formula & space group & case & theory & remark & result \\
\hline
BaPt2AlSn & P21/m & - & ML-r2SCAN & - & plasma energy ħω_p 3.97 eV \\
FeTi/a-Al2O3 stack & - & - & ML-r2SCAN & a learned potential made the glass; this method failed a lab check & Φm,eff 3.67 eV \\
CeO2 (111) (Fm-3m)/CuAu (101) (P4/mmm) stack & - & - & ML-r²SCAN+rVV10 & this method failed a lab check & W_sep 1.19 J m⁻² \\
Fd-3m MgRh2O4(110) on P21/c La2SiO5(100) & - & - & ML-r²SCAN+rVV10 & this method failed a lab check & W_sep 1.88 J m⁻² \\
a-Pt39W32Ni9Si20 (at.%) & - & - & ML-r2SCAN & a learned potential made the glass & volumetric mass density 15.77 g/cm^3 \\
Ta (100) (Im-3m) contact on PbTiO3 (100) (P4mm) & - & - & ML-r²SCAN+rVV10 with HSE06 band edges & this method failed a lab check & ΦBn 0.30 eV \\
IrO2 (101) (P42/mnm) contact on BaWO4 (001) (I41/a) & - & - & ML-r²SCAN+rVV10 with HSE06 band edges & this method failed a lab check & ΦBn 2.73 eV \\
MgMn2Zn3Te6 & Cmc21 & - & ML-HSE06 & - & high-frequency dielectric constant 6.58 \\
NaCaBiWO6 & Pna21 & interstitial O & ML-r²SCAN with HSE06 band edges & further charges may be stable & transition level ε(0/1-) measured from the VBM 1.75 eV \\
CaSc3GeTeO11 & P1 & - & ML-r²SCAN+rVV10 & - & formation energy from the elements -2.67 eV/atom \\
HoCuSn2 & P4/nmm & neutral Ho vacancy, Ho-rich & ML-r2SCAN & - & E_f 3.12 eV \\
Ba5Pt2O9 & P321 & - & ML-r²SCAN+U & - & electron effective mass 5.6 m_0 \\
SrCa2O3 & P-3m1 & interstitial P & an ML model of the study of a defect (r²SCAN, against HSE06's band edges) & further charges may be stable & E_form (mid-gap Fermi level, growth conditions favoring the defect) 5.09 eV \\
HfMnRh2 & Pmmm & Mn and Rh on each other's sites, charge: 0 & ML-r2SCAN & - & close anti-site pair energy 1.08 eV \\
TaCo4NiRu2 (201) & P4/mnc & - & ML-PBEsol & - & work function 4.91 eV \\
CuSe2 (010) (Pnnm) contact on ZnSe (110) (F-43m) & - & - & ML-r²SCAN+rVV10 with HSE06 band edges & this method failed a lab check & ΦBn 1.55 eV \\